Si0.53125Ge0.46875/Si0.625Ge0.375 on Ge(001) by ML-HSE06 + spin-orbit coupling (remark: this method failed a lab check) => conduction-band offset (second layer minus the first layer) -0.09 eV
C$_{2}$H$_{8}$BrN (C2/c), (001) surface by ML-r2SCAN+rVV10 => ionization potential 6.35 eV
AlGaCdTe$_{4}$ (I-4) by ML-HSE06+D3 => formation energy from the elements -0.48 eV/atom
amorphous hafnium barium zirconium oxide (Ba/(Hf+Ba+Zr) = 0.39, Zr/(Hf+Ba+Zr) = 0.11) by ML-r2SCAN+rVV10 (remark: a learned potential made the glass) => formation energy -3.56 eV/atom
PbSnO$_{3}$/NaSbO$_{3}$ heterostructure on a (001) SrSnO$_{3}$ substrate by an ML model of a dielectric-dependent hybrid + spin-orbit coupling (remark: this method failed a lab check) => valence-band offset (first layer minus the second layer) 1.08 eV
IrSrBa (F-43m) by ML-r2SCAN+rVV10 => formation energy from the elements -0.01 eV/atom
MoFe6Sb4 (I4/mmm) by ML-r2SCAN => predicted VBM–CBM gap 0.00 eV
Sc$_{2}$KRbS$_{4}$ (P-6m2) by ML-HSEsol => predicted VBM–CBM gap 2.83 eV
a-Te-La-Ge (33 at.% La and 6 at.% Ge, balance Te) by ML-r2SCAN+rVV10 (remark: a learned potential made the glass) => formation energy -1.12 eV/atom
Al0.0625Ga0.9375N/In0.0625Ga0.9375N on MgO(10−10) by ML-HSE06 + spin-orbit coupling (remark: this method failed a lab check) => valence-band offset (first layer minus the second layer) -0.15 eV
CsVO$_{6}$S (Pbcm), nitrogen-on-oxygen substitution by an ML model of the study of a defect (r2SCAN, against HSE06's band edges) (remark: further charges may be stable) => E$_{form}$ (mid-gap Fermi level, growth conditions favoring the defect) 3.80 eV
a-Te-Ge-As (43 at.% Ge and 11 at.% As, balance Te) by ML-r2SCAN+rVV10 (remark: a learned potential made the glass) => dens. 5.41 g/cm³
CuAlP2S6 (R3) by ML-r2SCAN+D4 => predicted VBM–CBM gap 2.47 eV
In$_{2}$MgNa$_{3}$Sb$_{3}$Se$_{10}$ (P-1) by ML-r2SCAN => r2SCAN electronic dielectric constant 8.7
Ca$_{2}$B$_{6}$O$_{11}$ (dicalcium hexaborate) (Pnma) by ML-r2SCANh => formation energy from the elements -2.88 eV/atom
LiGaAsO$_{5}$H (P-1) by ML-r2SCAN+U => bulk modulus K 91 GPa